Approximate values from a learned model for possibly hypothetical materials.

Task: estimate the ML-r2SCAN+rVV10 result for the (112) surface of Rb3BeCl5 [I4/mcm].
Answer: predicted gap at face 5.36 eV

Task: estimate the ML-r²SCAN result for the Ba<sub>2</sub>Hf<sub>3</sub>In<sub>4</sub>O<sub>14</sub> (30-1) surface [C2].
Answer: predicted gap at face 2.20 eV

Q: What does ML-r2SCAN+rVV10 give for the GaF<sub>3</sub> (10-10) surface [P6<sub>3</sub>/m]?
A: The predicted gap at face is 4.88 eV.

Task: estimate the ML-r2SCAN+rVV10 result for the Li<sub>5</sub>Cd<sub>4</sub>In<sub>2</sub>VS<sub>12</sub> (110) surface [P-4].
Answer: predicted gap at face 1.02 eV